Surrogate-model predictions

Crystal & Theory & Remark & Work of separation per unit area [J/m^2] \\
\hline
WC(101̄0) [P6̄m2]/CaIn₂P₂(0001) [P6₃/mmc] stack & ML-estimated r2SCAN+rVV10 & this method failed a lab check: work of separation & 2.3 \\